ML estimates for materials that may not exist (not simulated directly):

When an isolated W solute atom in Co (cobalt) [Fm-3m, no. 225] is calculated with ML-r²SCAN, the heat of solution from its element is 0.47 eV.
We ran ML-r²SCAN+rVV10 on amorphous Ti55Se29Zr13La3 oxide (remark: a learned potential made the glass) and found that its Young's modulus is 83 GPa.
We ran ML-r²SCAN on Bi2In3Sc2 [Pm, no. 6] and found that its estimated band gap is 0.00 eV.
When amorphous Al0.79La0.21Ox is calculated with ML-r²SCAN+rVV10 (remark: a learned potential made the glass), the Young's modulus is 120 GPa.